Estimated by a model fitted to DFT

When Pm-3m BaMoO3(100) on Pnma Ir2Si(001) is calculated with ML-r2SCAN+rVV10, the work of separation is 2.1 J/m².
We ran ML-r2SCAN+rVV10 on a cubic ZrIr3 (111)/hexagonal MgB2 (0001) stack and found that its work of separation is 5.3 J/m².
We ran ML-r2SCAN+rVV10 on a cubic LuRh2 (100)/hexagonal Nb5N6 (10-10) stack and found that its work of separation is 4.2 J/m².
When an orthorhombic Co2Si (101)/orthorhombic BaPd (010) stack is calculated with ML-r2SCAN+rVV10, the work of separation is 2 J/m².
We ran ML-r2SCAN+rVV10 on a hexagonal TiB2 (0001)/hexagonal Ti2AlC (0001) stack and found that its work of separation is 8.4 J/m².
We ran ML-r2SCAN+rVV10 on an orthorhombic CoGe2 (201)/tetragonal MnAl (001) stack and found that its work of separation is 3.1 J/m².
When a tetragonal YSi2 (001)/cubic ZrRu (100) stack is calculated with ML-r2SCAN+rVV10, the work of separation is 4.6 J/m².
We ran ML-r2SCAN+rVV10 on P6/mmm YB2(10-10) on P-62m TaN(10-10) and found that its work of separation is 4.2 J/m².
We ran ML-r2SCAN+rVV10 on P42/mmc PtS(001) on Fm-3m Rb2SnCl6(100) and found that its work of separation is 0.3 J/m².
When Fm-3m Co2MnAl(100) on Fm-3m TiN(100) is calculated with ML-r2SCAN+rVV10, the work of separation is 3 J/m².
When a hexagonal MnSb (10-11)/hexagonal Ru7B3 (10-10) stack is calculated with ML-r2SCAN+rVV10, the work of separation is 3.4 J/m².
When the interface between Bi (0001) and LaScO3 (100) (orthorhombic perovskite type) is calculated with ML-r2SCAN+rVV10 (remark: this method failed a lab check: a work of adhesion's change between two substrates), the work of separation is 0.4 J/m².
We ran ML-r2SCAN+rVV10 on an orthorhombic IrSi (101)/orthorhombic ThSe2 (101) stack (remark: this method failed a lab check: work of separation) and found that its work of separation is 0.9 J/m².
We ran ML-r2SCAN+rVV10 on Pbam Pb3O4(100) on P-3m1 Cs2PtC2(11-20) and found that its work of separation is 0.9 J/m².
When I4/m Ti5Se4(110) on Fm-3m CdO(100) is calculated with ML-r2SCAN+rVV10 (remark: this method failed a lab check: work of separation), the work of separation is 1.8 J/m².
When an orthorhombic Ni2Si (101)/orthorhombic Ni2Ge (101) stack is calculated with ML-r2SCAN+rVV10, the work of separation is 4.3 J/m².